Rough figures, taken from calculations and perturbed at random

We ran approximate hybrid DFT (HSE06) on Mg on Ga's site next to Si on As's site in zinc-blende GaAs (F-43m) and found that its binding energy (positive if they attract) (Mg_Ga(-1) + Si_As(-1) + h⁺ → Mg_Ga–Si_As(-1)) is -0.47 eV.
We ran approximate hybrid DFT (HSE06) on the P-P pair (P_Si–P_Si) in zircon-type ZrSiO4 (remark: some electrons of P_Si–P_Si(-4) may be the host's own; P_Si–P_Si(-4) may not be converged; some electrons of P_Si(-3) may be the host's own) and found that its binding energy (positive if they attract) (P_Si(-3) + P_Si(-1) → P_Si–P_Si(-4)) is 0.26 eV.
When the Ag-H pair (Ag_Si–H_i) in diamond cubic Si (No. 227) is calculated with approximate hybrid DFT (HSE06), the transition level above valence band (+1/0) is -0.44 eV.
We ran approximate DFT (r2SCAN) on migration of the Al_Zr–V_Zr pair in rock-salt ZrN (remark: The lowest form has the vacancy as far from the guest as the definition allows, so they may repel, and be kept together only by the definition) and found that its migration barrier (in all three dimensions) is 4.36 eV.
We ran approximate hybrid DFT (HSE06) on interstitial C next to interstitial H in 4H-SiC (P63mc) and found that its binding energy (positive if they attract) (Fermi level at mid-gap) is 2.69 eV.
We ran approximate hybrid DFT (HSE06) on the Zr-K pair (Zr_Si–K_i) in alpha-quartz SiO2 (remark: the host may rearrange around Zr_Si–K_i(-1); Zr_Si–K_i(-1) may not be converged; the host may rearrange around K_i(-1)) and found that its binding energy (positive if they attract) (Zr_Si(0) + K_i(-1) → Zr_Si–K_i(-1)) is 0.45 eV.
When the Al-La pair (Al_Hf–La_Hf) in monoclinic HfO2 is calculated with approximate hybrid DFT (HSE06) (remark: the host may rearrange around Al_Hf–La_Hf(0)), the binding energy (positive if they attract) (between neutral defects) is 1.43 eV.
When the N-Nb pair (N_S–Nb_W) in tungstenite (WS2) (No. 194) is calculated with approximate hybrid DFT (HSE06), the binding energy (positive if they attract) (Fermi level at mid-gap) is -0.48 eV.
We ran approximate DFT (r2SCAN) on Cl hopping between interstitial positions in α-quartz GeO2 (charge state +1) and found that its migration barrier (along [0 0 1]) is 1.13 eV.
We ran approximate hybrid DFT (HSE06) on C hopping between interstitial positions in rock-salt MgO (charge state 0, unpaired electrons: 2) and found that its migration barrier (in all three dimensions) is 3.01 eV.
We ran approximate hybrid DFT (HSE06) on the As-Sb pair (As_Si–Sb_Si) in zinc-blende Si0.5Ge0.5 (chemically ordered alloy) and found that its binding energy (positive if they attract) (As_Si(+1) + Sb_Si(+1) + e⁻ → As_Si–Sb_Si(+1)) is -0.14 eV.
We ran approximate DFT (r2SCAN) on Pt migration by the vacancy mechanism in Rh (Fm-3m) (fcc, on Rh's site, paired with a vacancy of Rh) and found that its migration barrier (in all three dimensions) is 1.87 eV.